{"compound": "Ba2 Sn3 Zn1 Zr2", "space_group": "No. 8", "method": "ML-r²SCAN", "minimum unscreened ħω_p over polarizations [eV]": 1.10}
{"compound": "Al2 Ca1 Pt2", "space_group": "No. 59", "method": "ML-r²SCAN", "universal anisotropy index A^U": 0.92}
{"compound": "Ba3 Ni1 O9 Rh2", "space_group": "No. 164", "method": "ML-r2SCAN+U", "spin polarization of the density of states at the Fermi level [%]": -100}
{"compound": "C1 Si1", "space_group": "No. 156", "system": "arsenic incorporated on the silicon sublattice, in the growth that favours it most", "method": "ML-r2SCAN with HSE06 band edges", "remark": "further charges may be stable", "defect formation energy of the +1 charge state for EF at the valence band edge [eV]": 0.15}
{"compound": "Bi14 O23 Ra4", "space_group": "No. 65", "method": "ML-r²SCAN", "elastic tensor component C33 [GPa]": 91}
{"compound": "Hf1 Ni1 P1 Sc1", "space_group": "No. 11", "method": "ML-r²SCAN", "R(550 nm) [%]": 41.2}
{"compound": "Pm-3m MgPd(110) on P63/mmc InGaO3(11-20)", "method": "ML-r2SCAN+rVV10", "minimum atom–atom distance between film and substrate [Å]": 1.98}
{"compound": "Ca13 O29 Si7 Zr1", "space_group": "No. 1", "method": "ML-r2SCAN shifted to the HSE06 gap", "optical anisotropy Δn in the long-wavelength limit": 0.0114}
{"compound": "Ti2NbPdN", "space_group": "P4/mmm", "method": "ML-r²SCAN", "lowest-energy plasmon [eV]": 12.0}
{"compound": "KSbSe2", "space_group": "P63/mmc", "method": "ML-r²SCAN", "me*[001] [m0]": 0.88}
{"compound": "ZrNi4As2", "space_group": "P42/mnm", "method": "ML-r²SCAN", "magnitude of the spin polarisation of the Fermi-level density of states [%]": 3.9}
{"compound": "Al4 S3 Se1 Te2", "space_group": "No. 119", "system": "tellurium antisite on the sulfur site, in the growth that favours it most", "method": "ML-r2SCAN+rVV10 with HSE06 band edges", "remark": "further charges may be stable", "defect formation energy of the 0 charge state for EF at the valence band edge [eV]": 0.02}
{"compound": "Ca1 Ni1 O9 P2 V1", "space_group": "No. 62", "method": "ML-r2SCAN+U shifted to the HSE06 gap", "direct optical absorption onset E_onset at 1 μm⁻¹ [eV]": 3.64}
{"compound": "In2Ge2S3", "space_group": "R3m", "method": "ML-r2SCAN+rVV10", "longitudinal wave velocity [km s⁻¹]": 3.81}
{"compound": "RbNpV3BrCl9", "space_group": "P-31c", "method": "ML-r2SCAN+U+rVV10", "me* in the ab plane [m0]": 35}
{"compound": "Ba1 Bi4 O8 Sr1", "space_group": "No. 26", "method": "ML-r²SCAN", "me*[001] [m0]": 0.69}
{"compound": "Cd2 Ga1 Li1 Te4", "space_group": "No. 82", "method": "ML-r2SCAN+rVV10 shifted to the HSE06 gap", "real part of the refractive index at 589 nm with the electric field perpendicular to c": 3.02}
{"compound": "Co3Ni4", "space_group": "Cmcm", "method": "ML-r²SCAN", "magnitude of the spin polarisation of the Fermi-level density of states [%]": 66.6}
{"compound": "Bi4 Ni1 Pt1", "space_group": "No. 10", "method": "ML-r2SCAN+rVV10", "density ρ [g cm⁻³]": 12.0}
{"compound": "Ta3AsB", "space_group": "Cmcm", "method": "ML-r²SCAN", "elastic tensor component C11 [GPa]": 340}
{"compound": "CsCdGaF6", "space_group": "P2/m", "method": "ML-r2SCAN+rVV10", "modulus of elasticity [GPa]": 47.5}
{"compound": "ordered Sn0.5Si0.5S2", "space_group": "No. 112", "method": "ML-r2SCAN+rVV10 and r2SCAN", "polaron effective mass m*p (electron) [m0]": 0.40}
{"compound": "C4 Nb8 Zr1", "space_group": "No. 164", "method": "ML-r²SCAN", "zero-point vibrational energy [meV atom⁻¹]": 57.4}
{"compound": "C1 Mn1 N1 Zn1", "space_group": "No. 29", "method": "ML-r²SCAN", "average sound velocity [km s⁻¹]": 3.47}